# Machine-learning estimates for known or invented materials

| crystal | symmetry | system | functional | remark | result |
|---|---|---|---|---|---|
| As10BaSi7 | Pc | Va_Si^× defect, Si-rich | ML-r²SCAN | - | formation energy 1.18 eV |
| S5Sb2Si | C2 | - | ML-HSE | - | predicted band gap 2.23 eV |
| Ca2N4SrW | Pbca | - | ML-HSE | - | predicted band gap 3.77 eV |
| Ag2Ba2CrF15La2 | P-1 | - | ML-HSE | - | electronic permittivity 2.51 |
| Hf2Ga3/beryllium telluride (001) interface | - | - | ML-r²SCAN | - | interface energy 0.87 J/m² |
| H6KRhZn | P312 | - | ML-r²SCAN | - | hole mass 1.10 m_e |
| Sc2Pt/Ga2AsSb (001) interface | - | - | ML-r²SCAN | - | interface energy -0.36 J/m² |
| N2TiTm | R-3m | Va_N^× defect, N-rich | ML-r²SCAN | - | formation energy 3.89 eV |
| Li8Sb2Se | Immm | - | ML-r²SCAN | - | mean lattice thermal conductivity with one isotope of each element at 300 K by the Boltzmann equation in r2SCAN 1.89 W/(m K) |
| germanium-antimony-selenium glass (19 at.% Ge, 60 at.% Sb and 21 at.% Se) | - | - | ML-r²SCAN+rVV10 | a learned potential made the glass | formation energy 0.05 eV/atom |
| BSe5Ta4 | C2/m | - | ML-r²SCAN | - | formation energy -0.89 eV per atom |
| GeS3Sc4 | P4/mmm | - | ML-r²SCAN+rVV10 | without LO-TO splitting | highest zone-center phonon 328 cm⁻¹ |